amorphous SiMgYOxNy (Si:Mg:Y = 71:16:13, O:N = 73:27) | an ML model of a learned potential | specific mass 3.01 g/cm3
amorphous 69.3SiO2-26.1Al2O3-4.6Ta2O5 (mol%) | an ML model of a learned potential | specific mass 2.78 g/cm3
amorphous 52Ta2O5-48Ga2O3 (mol%) | an ML model of a learned potential | specific mass 5.68 g/cm3
a-Ga30As8Sb15Se47 | an ML model of a learned potential | specific mass 4.93 g/cm3
a-Si0.76Mg0.14Ti0.1O1.111N0.499 | an ML model of a learned potential | specific mass 2.69 g/cm3
a-Si13Sb10Se56S21 | an ML model of a learned potential | specific mass 3.60 g/cm3
a-As18Al11S71 | an ML model of a learned potential | specific mass 2.50 g/cm3
amorphous Si63Sc19Y18 oxide | an ML model of a learned potential | specific mass 3.02 g/cm3
a-Si26Ge4Te51S19 | an ML model of a learned potential | specific mass 3.78 g/cm3
amorphous 51Ga2O3·32Al2O3·17Y2O3 | an ML model of a learned potential | specific mass 4.07 g/cm3
a-Si28Ga12Ge12S48 | an ML model of a learned potential | specific mass 2.66 g/cm3
amorphous SiAlOxNy (Si:Al = 67:33, O:N = 73:27) | an ML model of a learned potential | specific mass 2.65 g/cm3